1. F-43m ZnS(110) on I4/mmm K2MgH4(001): ML-r2SCAN+rVV10 (remark: this method failed a lab check) work of separation per unit area 0.4 J/m2
2. Pmc2₁ ScAlN₂(110) [wurtzite (10-10)] with a P4/nmm ThOTe(001) overlayer: ML-r2SCAN+rVV10 (remark: this method failed a lab check) work of separation per unit area 0.5 J/m2
3. rhombohedral Hf₂Mn₃Al (R-3m, No. 166), (11-26) slab: ML-r2SCAN vacuum work function 3.9 eV
4. amorphous Y45Si44Al11 oxide: ML-HSE06 (remark: a learned potential made the glass) estimated electronic gap counting tail states 5.7 eV